Learned estimates of DFT results for real and hypothetical materials (not simulated directly).

Y<sub>3</sub>Hf<sub>5</sub>N<sub>8</sub>(0001) in No. 166
functional: ML-r²SCAN
work function: 3.62 eV

KNaLiBr<sub>3</sub> in No. 11
functional: ML-r2SCAN+rVV10
electron effective mass: 0.40 m_e

Cs<sub>3</sub>MnO<sub>3</sub> in No. 6
functional: ML-HSE06
electronic permittivity: 3.37

ordered Mg<sub>0.5</sub>Hg<sub>0.5</sub>Au<sub>2</sub>O<sub>4</sub> in No. 13
functional: ML-r²SCAN
electronic permittivity: 6.45

KNaNbOF<sub>5</sub> in No. 33
functional: ML-r2SCAN+rVV10
formation energy: -3.28 eV/atom

Li<sub>3</sub>PrN<sub>2</sub>(10-12) in No. 164
functional: ML-r²SCAN
remark: 4f levels left out
ionization potential: 2.87 eV

film of cubic SrZrO<sub>3</sub> (100) on KNdS<sub>2</sub> (10-14)
functional: ML-r2SCAN+rVV10 with HSE06 band edges
remark: 4f levels left out
valence offset (film less substrate): -1.45 eV

BaGaBi<sub>2</sub> in No. 63
functional: ML-r²SCAN
formation energy: -0.55 eV/atom

Cu (100) on top of ZrS<sub>2</sub> (0001)
functional: ML-r2SCAN+rVV10 with HSE06 band edges
remark: this method failed a lab check
electron barrier: 0.22 eV

CsTlLa<sub>2</sub>S<sub>4</sub> in No. 187
functional: ML-r2SCAN+rVV10
electron effective mass: 1.04 m_e

In<sub>2</sub>SnAs<sub>3</sub> in No. 44
functional: ML-r2SCAN+rVV10
estimated band gap: 0.00 eV

ordered K<sub>0.75</sub>Rb<sub>0.25</sub>Cu<sub>2</sub>SbBr<sub>6</sub> in No. 148
functional: ML-HSE06
estimated band gap: 2.42 eV

DyZnSb in Pnma
functional: ML-r²SCAN
remark: 4f levels left out
estimated band gap: 0.00 eV

TaB<sub>2</sub> contact on CdS (0001)
functional: ML-r²SCAN
interface energy: 0.34 J/m²

PtCoF6 in R-3, at 300 K
functional: ML-r²SCAN
isotopically pure lattice thermal conductivity: 10.0 W/(m K)

ZrNi2Si2 on InP(110)
functional: ML-r²SCAN
interface energy: 0.92 J/m²

β-Al<sub>2</sub>O<sub>3</sub>/β-(In<sub>0.125</sub>Ga<sub>0.875</sub>)<sub>2</sub>O<sub>3</sub> heterojunction, pseudomorphic on β-Al<sub>1.5</sub>Ga<sub>0.5</sub>O<sub>3</sub>(−201)
functional: an ML model of a dielectric-dependent hybrid+SOC
remark: this method failed a lab check
electron barrier from the first layer into the second: -1.98 eV

Be3Mn4Ge3O12Te in P-43n
functional: ML-r2SCAN+U and HSE06
electronic permittivity: 3.29

ZrO<sub>2</sub> with a Ta<sub>3</sub>Sc overlayer, interfacial oxygen 7 nm⁻²
functional: ML-r²SCAN
remark: a learned potential made the glass; this method failed a lab check
effective work function: 3.63 eV

BN in F-43m, interstitial H
functional: ML-HSE06
remark: further charges may be stable
transition level above valence band (0/-1): 4.18 eV

CsSrUCl<sub>6</sub> in No. 163
functional: ML-HSE06
estimated band gap: 3.19 eV

SrF<sub>3</sub> in No. 59
functional: ML-r²SCAN
electron effective mass: 7.6 m_e

beryllium monosulfide (BeS) in No. 216, P<sub>S</sub> defect
functional: ML-HSE06
remark: further charges may be stable
transition level above valence band (0/-1): 1.54 eV

WN (10-10) covered by BaF<sub>2</sub> (110)
functional: ML-r2SCAN+rVV10
remark: this method failed a lab check
work of separation: 0.57 J/m²